# ML estimates for possibly hypothetical materials (not calculations)

formula & space group & functional & static electronic birefringence \\
\hline
ZrKRbS$_3$ & C2/m, no. 12 & ML-r2SCAN+rVV10 shifted to the HSE06 gap & 0.146 \\